# Machine-learning estimates

## OsB2(110)/Ru(0001) interface
ML-r2SCAN+rVV10 results
remark: this method failed a lab check
W_sep: 4.77 J m-2

## SiGe (25% Ge)/SiGe (59.375% Ge) heterostructure (substrate: Ge(001))
ML-HSE06+SOC results
remark: this method failed a lab check
barrier height for holes going from the first layer to the second layer: -0.17 eV

## amorphous Al2O3/crystalline Mo3ZrC4 interface, interfacial oxygen 4.5 nm⁻²
ML-DFT (r2SCAN) results
remark: a learned potential made the glass
unrelaxed work of adhesion: 2.36 J m-2

## cubic AlRhTiLi (F-43m)
ML-DFT (r2SCAN) results
remark: without LO-TO splitting
highest optical phonon frequency at Γ: 437 cm^-1

## monoclinic TiBaSi2O7 (C2)
ML-hybrid DFT (HSE06) results
predicted energy band gap: 4.68 eV

## In8CoGa2 (C2/m)
ML-DFT (r2SCAN) results
ΔHf: 0.06 eV/atom

## amorphous Hf80Zr20 oxynitride with 6% N
ML-DFT (r2SCAN) results
remark: a learned potential made the glass
static dielectric constant ε0: 21.0

## cubic TiZrBa2S6 (Fm-3m), interchange of one Ti atom and one Zr atom, charge: 0
ML-DFT (r2SCAN) results
close anti-site pair energy: 0.23 eV

## amorphous Al2O3/largely disordered Pb3Al interface
ML-DFT (r2SCAN) results
remark: a learned potential made the glass
unrelaxed work of adhesion: 0.68 J m-2

## α2-Ti3Al(10-10) deposited on InSe(0001) [P6_3/mmc]
ML-r2SCAN+rVV10 with HSE06 band edges results
remark: this method failed a lab check
Schottky barrier to the conduction band: 0.70 eV

## (310)-oriented cubic TaZr3N4 surface (Pm-3m)
ML-RPBE results
RPBE ΔE_ads(*N): -0.49 eV

## hexagonal Co3Zn2O8 (P6_3mc)
ML-r2SCAN+U results
hole eff. mass: 5.7 m_e

## orthorhombic TlZnSb (Pnma), Zn vacancy migration, ion charge: 3, path: the easiest
ML-r2SCAN+rVV10 on a learned potential's paths results
E_mig: 0.79 eV

## triclinic PtTi2Zr2O9 (P-1)
ML-hybrid DFT (HSE06) results
electronic dielectric constant: 5.32

## a-SiO2/(Mo,Li)Ox/a-HfO2 (Mo:Li = 75:25 in the interlayer)
ML-DFT (r2SCAN) results
remark: a learned potential made the glass; this method failed a lab check; the HfO2 is largely crystalline
ΔVth: -0.570 V

## In0.5625Ga0.4375As0.875P0.125/SiGe (87.5% Ge) heterostructure (substrate: In0.3125Ga0.6875P(110))
ML-HSE06+SOC results
remark: this method failed a lab check
barrier height for holes going from the first layer to the second layer: -0.26 eV

## BaCaCoP2 (I-4m2)
ML-DFT (r2SCAN) results
compression modulus: 51.7 GPa

## BeAl2O4(101)/Re(0001) interface
ML-r2SCAN+rVV10 with HSE06 band edges results
Schottky barrier to the conduction band: 4.55 eV

## tetragonal CuMgBaAs2 (I-4m2)
ML-r2SCAN+rVV10 results
ΔHf: -0.82 eV/atom

## P42/mnm MoO2(100) on Pnna GeAsSe(001)
ML-r2SCAN+rVV10 results
remark: this method failed a lab check
W_sep: 0.19 J m-2

## ScGe12 (I4/mmm), Sc and Ge on each other's sites, charge: 0
ML-DFT (r2SCAN) results
close anti-site pair energy: 2.19 eV

## (310)-oriented cubic Ca3SbO surface (Pm-3m)
ML-r2SCAN+rVV10 results
surface energy γ: 0.63 J m-2

## rhombohedral CsTlSe2O8 (R-3)
ML-DFT (r2SCAN) results
electron effective mass m*: 0.74 m_e

## amorphous gallium-arsenic-tellurium-selenium (18 at.% Ga, 17 at.% As, 9 at.% Te and 56 at.% Se)
ML-r2SCAN with HSE06's shift results
remark: a learned potential made the glass; this method failed a lab check
predicted Tauc optical gap: 1.30 eV

## Rb2Ca3W12N20 (Pmn21)
ML-DFT (r2SCAN) results
compression modulus: 166 GPa

## monoclinic MnNb3Sb2 (P2_1/m)
ML-r2SCAN, quasi-harmonic to first order results
αV/3 at 300 K (r2SCAN): 10.2 ppm/°C

## (NH4)4(HIrOF3)(HIrSO5F3)(SO4) (P1)
ML-r2SCAN+rVV10 results
electron effective mass m*: 20.5 m_e

## amorphous silicon-antimony-selenium-sulfur (8 at.% Si, 15 at.% Sb, 61 at.% Se and 16 at.% S)
ML-r2SCAN+D3 results
remark: a learned potential made the glass
formation energy E_f: -0.14 eV/atom

## Bi2FeO6 (P321)
ML-r2SCAN+U results
plasma frequency: 1.70 eV

## (010)-oriented orthorhombic Zn2SeO5 surface (Cmcm)
ML-DFT (r2SCAN) results
surface energy γ: 0.53 J m-2

## cubic BGa26N27 (F-43m)
ML-DFT (r2SCAN) results
ΔHf: -0.62 eV/atom

## orthorhombic ordered Sr0.6Ca0.4O (Immm), Cl-for-O substitution (ClO)
ML-hybrid DFT (HSE06) results
remark: further charges may be stable
donor level (1+/0) above Ev: 4.80 eV